According to ML-r2SCAN meta-GGA, cubic lanthanum chromite has a hole effective mass of 3.6 m₀.
According to ML-HSEsol, As$_3$CdTe$_2$Tl$_3$Zn [C2] has a heat of formation of -0.18 eV/atom.